Estimates for ideal, clean interfaces

At the estimated r2SCAN+rVV10 level, hexagonal LaCu$_{2}$(0001)/rhombohedral diyttrium carbide (10-14) shows a work of separation (WoS) of 2.39 J m-2.
At the estimated r2SCAN+rVV10 level, a film of lanthanum(001) on TiO2-terminated cubic perovskite-structured barium titanate (001) (remark: this method failed a lab check: a work of adhesion's change between two substrates) shows an interfacial cleavage energy of 2.54 J m-2.
According to estimated r2SCAN+rVV10, I-42d ZnSnSb2(101) on I41/amd CaCrO4(100) has a work of separation (WoS) of 0.53 J m-2.
According to estimated r2SCAN+rVV10, cubic nickel monoaluminide (111)/trigonal platinum ditelluride (0001) has a work of separation (WoS) of 1.85 J m-2.
According to estimated r2SCAN+rVV10, hexagonal zirconium diboride (10-11)/tin selenide (100) (Pnma) (remark: this method failed a lab check: work of separation) has a work of separation (WoS) of 1.34 J m-2.
According to estimated r2SCAN+rVV10, hexagonal thallium(10-11)/cubic cadmium telluride (100) (remark: this method failed a lab check: work of separation) has a work of separation (WoS) of 0.5 J m-2.
At the estimated r2SCAN+rVV10 level, a film of antimony(0001) on gallium oxide (11−20) (corundum type) (remark: this method failed a lab check: a work of adhesion's change between two substrates) shows an interfacial cleavage energy of 0.45 J m-2.
According to estimated r2SCAN+rVV10, orthorhombic Hf$_{3}$AlN(001)/hexagonal vanadium aluminum carbide (10-10) has a work of separation (WoS) of 2.61 J m-2.
According to estimated r2SCAN+rVV10, tetragonal SrGa$_{4}$(112)/cubic potassium chloride (100) (remark: this method failed a lab check: work of separation) has a work of separation (WoS) of 0.4 J m-2.
According to estimated r2SCAN+rVV10, hexagonal Ti$_{2}$GaC(0001)/orthorhombic yttrium scandate (110) (remark: this method failed a lab check: work of separation) has a work of separation (WoS) of 2.26 J m-2.
According to estimated r2SCAN+rVV10, hexagonal beryllium(10-10)/orthorhombic RuGa$_{2}$(010) (remark: this method failed a lab check: work of separation) has a work of separation (WoS) of 3.05 J m-2.
At the estimated r2SCAN+rVV10 level, hexagonal ruthenium(0001)/tetragonal Ga$_{2}$AsP(100) [zincblende (110)] (remark: this method failed a lab check: work of separation) shows a work of separation (WoS) of 2.48 J m-2.
At the estimated r2SCAN+rVV10 level, tetragonal NbRu(101)/orthorhombic zirconium monogermanide (001) shows a work of separation (WoS) of 3.39 J m-2.
At the estimated r2SCAN+rVV10 level, a film of ruthenium(0001) on orthorhombic perovskite-structured lanthanum gallate (010) (remark: this method failed a lab check: a work of adhesion's change between two substrates) shows an interfacial cleavage energy of 2.24 J m-2.
According to estimated r2SCAN+rVV10, a film of bismuth(0001) on sinoite-structured disilicon dinitride oxide (010) (remark: this method failed its lab check) has an interfacial cleavage energy of 0.43 J m-2.
According to estimated r2SCAN+rVV10, trigonal zirconium ditelluride (0001)/cubic cesium hexachloroplatinate (110) (remark: this method failed a lab check: work of separation) has a work of separation (WoS) of 0.17 J m-2.
At the estimated r2SCAN+rVV10 level, a film of molybdenum(110) on carbon(111) (diamond type) (remark: this method failed its lab check) shows an interfacial cleavage energy of 3.03 J m-2.
At the estimated r2SCAN+rVV10 level, P4/mmm TiAlN2(110) [rock salt (100)] on Pnma SrNbO3(010) shows a work of separation (WoS) of 3.24 J m-2.
At the estimated r2SCAN+rVV10 level, hexagonal ThNi$_{2}$(0001)/cubic germanium telluride (100) (remark: this method failed a lab check: work of separation) shows a work of separation (WoS) of 2.79 J m-2.
At the estimated r2SCAN+rVV10 level, P4/mbm Nb3Si2(100) on I4/m Hf5Te4(110) shows a work of separation (WoS) of 2.04 J m-2.
According to estimated r2SCAN+rVV10, tetragonal BST50(110) [perovskite (100)]/tetragonal lanthanum fluorosulfide (001) has a work of separation (WoS) of 1.07 J m-2.
At the estimated r2SCAN+rVV10 level, P4/nmm Ta2Se(001) on Cmcm BaPd(010) shows a work of separation (WoS) of 0.78 J m-2.
At the estimated r2SCAN+rVV10 level, trigonal silicon nitride (10-10)/tetragonal BST50(100) [perovskite (110)] shows a work of separation (WoS) of 2.42 J m-2.
At the estimated r2SCAN+rVV10 level, cubic Ti$_{3}$AlN(110)/rhombohedral indium fluoride (01-12) (remark: this method failed a lab check: work of separation) shows a work of separation (WoS) of 3.27 J m-2.
According to estimated r2SCAN+rVV10, a film of hafnium(0001) on Si-terminated FeSi-structured cobalt monosilicide (111) (remark: this method has passed no lab check, and failed one on pairs that react) has an interfacial cleavage energy of 4.57 J m-2.
According to estimated r2SCAN+rVV10, cubic Pd$_{13}$Te$_{3}$(111)/hexagonal zirconium(0001) has a work of separation (WoS) of 4.41 J m-2.
According to estimated r2SCAN+rVV10, tetragonal hafnium dihydride (112)/hexagonal molybdenum phosphide (0001) has a work of separation (WoS) of 3.49 J m-2.
According to estimated r2SCAN+rVV10, trigonal germanium dioxide (10-11)/tetragonal hafnium germanate (001) has a work of separation (WoS) of 1.85 J m-2.
At the estimated r2SCAN+rVV10 level, I4/mmm TiAl3(112) on Pm-3m SmRh(110) shows a work of separation (WoS) of 2.88 J m-2.
According to estimated r2SCAN+rVV10, tetragonal Mn$_{2}$Au(103)/orthorhombic Gd$_{3}$NbO$_{7}$(111) (remark: this method failed a lab check: work of separation) has a work of separation (WoS) of 1.8 J m-2.
At the estimated r2SCAN+rVV10 level, Fm-3m Ni(100) on R-3m NaLuS2(0001) (remark: this method failed a lab check: work of separation) shows a work of separation (WoS) of 0.5 J m-2.
At the estimated r2SCAN+rVV10 level, Pm-3m AuZn(110) on I-42d CdSnAs2(101) (remark: this method failed a lab check: work of separation) shows a work of separation (WoS) of 1.18 J m-2.